Surrogate-model predictions

a film of Pr2O2Te (103) on ZnGa2O4 (110) was studied in ML-predicted r2SCAN+rVV10, where its work of separation equals 1.33 J/m². Within ML-predicted r2SCAN+rVV10, a film of Ir (111) on ZrN (100) is found to have a work of separation of 3.71 J/m². Within ML-predicted r2SCAN+rVV10, a film of CaTi2O4 (001) on AuSn4 (110) is found to have a work of separation of 1.32 J/m². Fm-3m Co2MnGa(110) on P-421c Pd4S(100) was studied in ML-predicted r2SCAN+rVV10, where its work of separation equals 3.84 J/m². Within ML-predicted r2SCAN+rVV10, a film of Ag3Sn (021) on BeSiN2 (100) (remark: this method failed a lab check: work of separation) is found to have a work of separation of 1.66 J/m². Cmcm HfSi2(010) on P4/mmm TiAlN2(001) [rock salt (100)] was studied in ML-predicted r2SCAN+rVV10, where its work of separation equals 2.49 J/m². Fm-3m TbAs(100) on P-6m2 MoC(10-10) was studied in ML-predicted r2SCAN+rVV10, where its work of separation equals 2.23 J/m². a film of CaO2 (001) on Ca2Ta2O7 (100) was studied in ML-predicted r2SCAN+rVV10, where its work of separation equals 0.94 J/m². Within ML-predicted r2SCAN+rVV10, the polar orthorhombic hafnia-structured ZrO2 (110)–TiN (001) interface (remark: this method failed a lab check: a work of adhesion's change between two substrates) is found to have a work of separation of 1.32 J/m². a film of GaSb (110) on Xe (111) was studied in ML-predicted r2SCAN+rVV10, where its work of separation equals 0.16 J/m². a film of NbAu2 (10-10) on Ni2B (211) was studied in ML-predicted r2SCAN+rVV10, where its work of separation equals 4.52 J/m². a film of Fe4N (110) on Ti3AlC2 (0001) was studied in ML-predicted r2SCAN+rVV10, where its work of separation equals 4.43 J/m². Within ML-predicted r2SCAN+rVV10, a film of Zr5Al3C (10-10) on BaMoO4 (001) (remark: this method failed a lab check: work of separation) is found to have a work of separation of 1.06 J/m². a film of Nb2AlC (0001) on ScSe (100) was studied in ML-predicted r2SCAN+rVV10, where its work of separation equals 2.4 J/m². Within ML-predicted r2SCAN+rVV10, the Zr-terminated SrZrO3 (010)–Zn (0001) interface (remark: this method failed a lab check: a work of adhesion's change between two substrates) is found to have a work of separation of 0.81 J/m². a film of SrPd2 (111) on ScPd3 (111) was studied in ML-predicted r2SCAN+rVV10, where its work of separation equals 2.53 J/m². Pm-3m RuAl(100) on P63/mmc Zr3Al3C5(0001) was studied in ML-predicted r2SCAN+rVV10, where its work of separation equals 4.88 J/m². a film of MgPd (111) on IrGe (001) was studied in ML-predicted r2SCAN+rVV10, where its work of separation equals 2.7 J/m². Within ML-predicted r2SCAN+rVV10, a film of NaCl (100) on NaTmS2 (10-14) is found to have a work of separation of 0.74 J/m². Within ML-predicted r2SCAN+rVV10, a film of monoclinic MoTe2 (001) on LaNi2 (100) is found to have a work of separation of 1.43 J/m². Within ML-predicted r2SCAN+rVV10, Fm-3m Co2FeAl(111) on Cmcm TiSi2(010) is found to have a work of separation of 4.72 J/m². Within ML-predicted r2SCAN+rVV10, a film of rhombohedral CuAlO2 (01-12) on TlAsS2 (001) is found to have a work of separation of 0.53 J/m². a film of Cs2S (100) on TiO2 (112) [I4_1/amd] was studied in ML-predicted r2SCAN+rVV10, where its work of separation equals 0.44 J/m². Within ML-predicted r2SCAN+rVV10, a film of Zr (10-11) on YScO3 (001) (remark: this method failed a lab check: work of separation) is found to have a work of separation of 2.36 J/m². Au(001) on SiC(10−10) (4H structure) was studied in ML-predicted r2SCAN+rVV10 (remark: this method failed its lab check), where its work of separation equals 2.62 J/m². a film of TiSe2 (0001) on Fe3O4 (111) was studied in ML-predicted r2SCAN+rVV10, where its work of separation equals 1.71 J/m². a film of rhombohedral Ga2O3 (10-11) on Sr4P2O (001) was studied in ML-predicted r2SCAN+rVV10, where its work of separation equals 1.75 J/m². Within ML-predicted r2SCAN+rVV10, a film of ScAlCO (01-12) on BaS3 (001) is found to have a work of separation of 1.32 J/m². P63/mmc Ti2AlN(0001) on I-42m Zr3GeO8(001) was studied in ML-predicted r2SCAN+rVV10 (remark: this method failed a lab check: work of separation), where its work of separation equals 4.17 J/m². a film of W2C (010) on BiGaO3 (100) was studied in ML-predicted r2SCAN+rVV10 (remark: this method failed a lab check: work of separation), where its work of separation equals 2.89 J/m². Pm-3m VTc(111) on Fm-3m Ar(100) was studied in ML-predicted r2SCAN+rVV10 (remark: this method failed a lab check: work of separation), where its work of separation equals 0.21 J/m². Within ML-predicted r2SCAN+rVV10, the WO3 (010)–Pb (001) interface (remark: this method failed a lab check: a work of adhesion's change between two substrates) is found to have a work of separation of 0.49 J/m².